Estimates, from a fitted model

For each compound: ML-estimated band gap [eV]; ML-estimated shear modulus G [GPa]; ML-estimated average atomic volume [Å³]; ML-estimated bulk modulus [GPa]
LiNbWS6 1.56 16.7 21.2 26.7
Mn0.5Zn0.5SiN2 3.78 100 10.76 196
LiAlSnS4 3.04 16.9 22.8 30.0
LaSe0.1S1.9 2.36 35.8 23.5 71
Ga2Se0.5S2.5 2.89 24.6 22.2 45.5
CsK6Cd3Cl13 5.00 8.6 29.9 17.2
AlAsSe4 1.82 11.1 27.1 19.0
AlInTe3 1.37 13.5 33.6 25.4
Na2In1.98Ga0.02GeS6 3.17 11.3 25.2 24.4
Sm0.5La1.5O3 5.00 48.7 16.75 124
PrNdNCl3 3.33 24.4 23.6 54
K3La2F6 2.26 18.1 19.81 42.4
Rb4FeCl6 3.30 8.6 30.8 18.9
NaLaO3 4.13 35.2 14.38 74
CaSr3Ta2O9 4.61 73 13.98 126
Sr5Ti3O12F 3.46 67 13.26 132
PrBiTe3 0.17 21.3 33.1 41.0
Fe2MoO6 1.72 68 10.97 175
Ru0.2I0.8 0.91 8.4 35.3 14.9
TbNaSe2 2.96 25.8 25.8 40.7
KCd4Ga5S12 2.94 18.7 23.4 38.0
NaMg4As3 1.54 24.3 23.3 41.1
La1.28Bi0.72O3 3.07 34.5 17.40 69
Ba2As0.64Bi1.36Se5 0.99 20.2 30.5 37.7
Cd0.9894Ge0.0044Bi0.0178Se0.9884 1.71 15.1 28.1 52
Zn0.9Ga0.1P0.1O0.9 2.74 47.6 12.71 130
K2TeSe3 1.79 7.2 33.5 13.4
Nb1.68Ta0.32Tl3CuSe12 0.85 13.0 26.4 26.7
SrY2Ge3O10 5.11 45.2 13.66 114
BaGa2Te4 1.41 14.9 34.6 24.1
Tl0.82In0.9Sn0.18Se2 1.64 13.7 28.2 25.7
B3Sr10Br3O13 5.27 31.1 17.46 61